{"compound": "β-Al0.25In0.5Ga1.25O3/β-Al0.75Ga1.25O3 on β-Al0.25Ga1.75O3(001)", "method": "an ML model of a dielectric-dependent hybrid + SOC", "remark": "this method failed a lab check", "valence band step from β-Al0.75Ga1.25O3 to β-Al0.25In0.5Ga1.25O3 [eV]": 0.3}
{"compound": "SrBrCl", "space_group": "Pnma, no. 62", "method": "ML-r2SCAN", "estimated E_gap [eV]": 5.5}
{"compound": "Cs2KAs3Br12", "space_group": "C2/m, no. 12", "method": "ML-r²SCAN+rVV10", "effective mass of electrons [mₑ]": 0.5}
{"compound": "In5As3S3", "space_group": "Pmm2, no. 25", "system": "at 300 kelvin", "method": "ML-r²SCAN+rVV10", "κL (isotopically pure) [W m-1 K-1]": 4}
{"compound": "Cd3Zn3(BO3)4", "space_group": "P21/c", "method": "ML-HSE06", "ion-clamped dielectric constant": 3.2}
{"compound": "NiPd5Zn2", "space_group": "Pmmm, no. 47", "system": "(100) surface", "method": "ML-r2SCAN", "surface energy [J/m2]": 1.6}
{"compound": "SrMgCo14O16", "space_group": "Pmm2", "system": "interstitial Mg", "method": "ML-r²SCAN with HSE06 band edges", "remark": "further charges may be stable", "trap level Et − Ev (+/0) [eV]": 2.4}
{"compound": "Cu2BeSiS4", "space_group": "I-42m", "method": "ML-HSE06", "ion-clamped dielectric constant": 5.9}
{"compound": "Tb3UMo4C6", "space_group": "P-4m2", "method": "ML-r2SCAN", "K0 [GPa]": 182}
{"compound": "melt-quenched amorphous silicon-tellurium-selenium-sulfur (11 at.% Si, 17 at.% Te, 30 at.% Se and 42 at.% S)", "method": "an ML model of a learned potential", "mass density [g cm⁻³]": 3.4}
{"compound": "MgGe2N2", "space_group": "R-3m, no. 166", "system": "neutral nitrogen-site vacancy, nitrogen-rich environment", "method": "ML-r2SCAN", "formation energy E_f [eV]": 2.4}
{"compound": "Y12Ni5Al", "space_group": "Immm", "method": "ML-r2SCAN", "plasma energy ħω_p [eV]": 1.6}